Rough figures, taken from calculations and perturbed at random

With approximate HSE06, we obtain for Zn interstitial migration in θ-alumina (neutral) a migration energy barrier along the [0 1 0] direction of 0.36 eV. Calculations on Zr interstitial migration in orthorhombic yttrium fluoride (+4 charge state) with approximate r²SCAN (remark: The lowest form's or the saddle's largest moves, in the smaller cell and then in HSE06, add up to over 0.8 Å, so HSE06's value is less sure) yield a migration energy barrier along the [0 1 0] direction of 1.18 eV. Calculations on O migration by the interstitial mechanism in GaSb [F-43m] (zinc-blende, charge 0) with approximate r²SCAN yield a 3D migration energy barrier E_m of 1 eV. Calculations on B interstitial migration in zinc-blende aluminum arsenide (+1 charge state) with approximate r²SCAN yield a 3D migration energy barrier E_m of 0.24 eV. With approximate r²SCAN, we obtain for Cl interstitial migration in wurtzite aluminum nitride (-1 charge state) (remark: r2SCAN's barrier changed by +0.32 eV from the smaller supercell to the larger, so it may not be converged in the cell's size) a ΔE_m for migration in the (0 0 1) plane of 0.56 eV. Calculations on vacancy-assisted diffusion of substitutional In on B sites in zinc-blende boron nitride (-3 charge state) with approximate r²SCAN yield a 3D migration energy barrier E_m of 3.47 eV. Calculations on vacancy-assisted diffusion of substitutional Zn on Ta sites in rock-salt tantalum carbide with approximate r²SCAN (remark: The lowest form has the vacancy as far from the guest as the definition allows, so they may repel, and be kept together only by the definition) yield a 3D migration energy barrier E_m of 4.84 eV. With approximate HSE06, we obtain for Na migration by the interstitial mechanism in ZrSiO4 [I41/amd] (zircon-type, charge +1) a migration energy barrier along the [0 0 1] direction of 0.38 eV. With approximate HSE06, we obtain for F interstitial migration in bixbyite yttrium oxide (-1 charge state) a 3D migration energy barrier E_m of 1.95 eV. Calculations on vacancy-assisted diffusion of substitutional Ti on Co sites in hcp cobalt with approximate r²SCAN yield a 3D migration energy barrier E_m of 0.84 eV. With approximate r²SCAN, we obtain for Sb migration by the interstitial mechanism in C [Fd-3m] (diamond-cubic, charge +1, unpaired electrons: 2) (remark: The final single points moved r2SCAN's barrier by +0.16 eV, so it depends on the k-points, or on which electronic state a run finds; If the spin changes on the way, to 0 unpaired electrons, the barrier in r2SCAN could be as low as 5.20 eV; If the spin changes on the way, to 0 unpaired electrons, the barrier in HSE06 could be as low as 5.27 eV) a 3D migration energy barrier E_m of 5.94 eV. Calculations on K interstitial migration in orthorhombic disilicon dinitride oxide (+1 charge state) with approximate HSE06 yield a migration energy barrier along the [0 0 1] direction of 0.98 eV. With approximate HSE06, we obtain for W interstitial migration in rutile germanium dioxide (+3 charge state, unpaired electrons: 1) a migration energy barrier along the [0 0 1] direction of 2.21 eV. With approximate r²SCAN, we obtain for Br interstitial migration in ordered zinc-blende SiGe (+1 charge state) (remark: At the highest saddle the closed shell isn't the lowest electronic state) a 3D migration energy barrier E_m of 1.72 eV. Calculations on vacancy-assisted diffusion of substitutional Mg on Hf sites in polar orthorhombic hafnium oxide (-6 charge state) with approximate HSE06 (remark: The guest and the vacancy have formal charges of one sign, so they may repel, and be kept together only by the definition) yield a migration energy barrier along the [0 0 1] direction of 2.35 eV. Calculations on N migration by the interstitial mechanism in WS2 [P63/mmc] (bulk 2H, charge 0, unpaired electrons: 1) with approximate r²SCAN yield a ΔE_m for migration in the (0 0 1) plane of 2.6 eV. With approximate r²SCAN, we obtain for Mn interstitial migration in diamond-cubic silicon (+1 charge state, unpaired electrons: 4) a 3D migration energy barrier E_m of 0.99 eV. With approximate r²SCAN, we obtain for Pt migration by the interstitial mechanism in LaAlO3 [R-3c] (rhombohedral, charge 0) a 3D migration energy barrier E_m of 1.43 eV. With approximate r²SCAN, we obtain for Ca interstitial migration in zinc-blende gallium phosphide (+2 charge state) a 3D migration energy barrier E_m of 2.26 eV. With approximate r²SCAN, we obtain for Hf migration by the interstitial mechanism in TiO2 [P42/mnm] (rutile, charge +4) (remark: In r2SCAN a form with the displaced host atom further from the guest, or the host further rearranged, lies up to 0.6 eV below the lowest compact form) a migration energy barrier along the [0 0 1] direction of 1.24 eV. Calculations on Na interstitial migration in α-quartz silica (+1 charge state) with approximate r²SCAN yield a migration energy barrier along the [0 0 1] direction of 0.47 eV. With approximate HSE06, we obtain for vacancy-assisted diffusion of substitutional N on O sites in wurtzite beryllium oxide (-1 charge state) (remark: At the highest saddle the closed shell isn't the lowest electronic state) a ΔE_m for migration in the (0 0 1) plane of 5.23 eV. With approximate HSE06, we obtain for Cl interstitial migration in ordered zinc-blende InGaAs2 (-1 charge state) (remark: The lowest form's or the saddle's largest moves, in the smaller cell and then in HSE06, add up to over 0.8 Å, so HSE06's value is less sure) a ΔE_m for migration in the (0 0 1) plane of 0.59 eV. Calculations on Cl migration by the interstitial mechanism in GaN [P63mc] (wurtzite, charge -1) with approximate HSE06 yield a ΔE_m for migration in the (0 0 1) plane of 1.43 eV.